Estimates for ideal, clean interfaces

compound; functional; remark; work of separation [J/m²]
YZn(100)/Ge(110) interface; ML-estimated r2SCAN+rVV10; this method failed a lab check: work of separation; 2.8
TaB₂(10-11)/Ni(110) interface; ML-estimated r2SCAN+rVV10; -; 3.7
Sm(0001)/TmAu(111) interface; ML-estimated r2SCAN+rVV10; -; 2.3
Sb₂S₃(100)/SnSb₂Te₄(0001) interface; ML-estimated r2SCAN+rVV10; -; 0.2
La(111) on B-ended TaB2(0001) (aluminium diboride structure); ML-estimated r2SCAN+rVV10; this method has passed no lab check, and failed one on pairs that react; 3.8
CoF₂(100)/BP(100) interface; ML-estimated r2SCAN+rVV10; -; 1.8
InS(010)/Te(10-10) interface; ML-estimated r2SCAN+rVV10; -; 0.3
CuZn(110)/N-terminated ε-Fe2N-type Ta₂N(11−21); ML-estimated r2SCAN+rVV10; this method has passed no lab check, and failed one on pairs that react; 2
CeO₂(110)/RbI(100) interface; ML-estimated r2SCAN+rVV10; -; 0.3
HoAs(100)/Y₃Ge₄(001) interface; ML-estimated r2SCAN+rVV10; -; 1.2
Au₂O₃(110)/SrF₂(110) interface; ML-estimated r2SCAN+rVV10; -; 1
Sr₃SnO(100)/LuNbO₄(010) interface; ML-estimated r2SCAN+rVV10; this method failed a lab check: work of separation; 1.5
MoP(10-11)/LaB₆(111) interface; ML-estimated r2SCAN+rVV10; -; 2.2
CoSn(0001)/ZrTe₂(0001) interface; ML-estimated r2SCAN+rVV10; -; 1
Os(0001) on Ta2C(0001) (anti-CdI2 structure); ML-estimated r2SCAN+rVV10; this method has passed no lab check, and failed one on pairs that react; 6.3
Fd-3m MgCu2(111) on F-43m AlSb(111)A; ML-estimated r2SCAN+rVV10; this method failed a lab check: work of separation; 1.8
Pm-3m Pd3Sn(111) on Pm-3m ScPd3(111); ML-estimated r2SCAN+rVV10; -; 3.5
LaRh(001)/Pd₃B(001) interface; ML-estimated r2SCAN+rVV10; -; 3
SrMg(100)/HfIr₃(100) interface; ML-estimated r2SCAN+rVV10; -; 3.8
α-W(100)/fcc Co(111) interface; ML-estimated r2SCAN+rVV10; -; 5.1
V₅Si₃(101)/Mo₂C(111) interface; ML-estimated r2SCAN+rVV10; -; 5
Th(111)/TiSb₂(112) interface; ML-estimated r2SCAN+rVV10; -; 2.3
Cmcm ScGe2(021) on P21/m TiS3(10-1); ML-estimated r2SCAN+rVV10; this method failed a lab check: work of separation; 0.7
Ti₂AlN(0001)/TiB₂(10-11) interface; ML-estimated r2SCAN+rVV10; -; 4.7
Mg(10-10)/WO₃(001) interface; ML-estimated r2SCAN+rVV10; this method failed a lab check: work of separation; 2.1
Nb(110)/CuAl2-type Ni₂B(112); ML-estimated r2SCAN+rVV10; this method has passed no lab check, and failed one on pairs that react; 4.7
TcP₃(100)/Zn₂SnO₄(101) [spinel (111)] interface; ML-estimated r2SCAN+rVV10; -; 1
Pm-3m SmRh(111) on P-3m1 Sc2C(0001); ML-estimated r2SCAN+rVV10; -; 2.8
PrH₂(111)/MgSb₂O₆(100) interface; ML-estimated r2SCAN+rVV10; this method failed a lab check: work of separation; 3.1
CoSn₂(100)/Zr₂Ni(110) interface; ML-estimated r2SCAN+rVV10; -; 3
Mo₂N(001)/Ni₃P(100) interface; ML-estimated r2SCAN+rVV10; -; 3.8
WB(001)/ZnP₂(001) interface; ML-estimated r2SCAN+rVV10; this method failed a lab check: work of separation; 1.8